Crystal, Symmetry, Functional, "m*h,∥c [m0]"
Sr4U3Ag2GeO13, "I222, #23", ML-DFT-r2SCAN, 12.6
MgCrCl4, "C2/c, #15", ML-r²SCAN+U+rVV10, 7.0
K3PdPbBr2Cl5, Pna21, ML-r²SCAN+rVV10, 0.93
BaMg2(PO4)2, "R-3, #148", ML-DFT-r2SCAN, 4.9
K3LuAs2, Ibam, ML-r²SCAN+rVV10, 0.72
KEuBr3, "Cmcm, #63", ML-r²SCAN+rVV10, 29.0
Na2CaCl4, "I4/mmm, #139", ML-r²SCAN+rVV10, 2.91
La2CaSiO6, "R-3, #148", ML-DFT-r2SCAN, 1.66
Mn2Nb3VO12, "Pc, #7", ML-r²SCAN+U, 6.7
TlLaMo2O8, "P4/mmm, #123", ML-DFT-r2SCAN, 2.86
Ge8H12Cl2N6O4, P-1, ML-r²SCAN+rVV10, 1.79
RbKAl2Cl8, "R-3, #148", ML-r²SCAN+rVV10, 12.0